Surrogate-model predictions

compound, space group, case, theory, binding energy with the Fermi level at the conduction band's bottom [eV]
HfO2, Pca21, 1NN complex of Nb substituting for Hf with an interstitial Co atom, ML-estimated HSE06, 0.23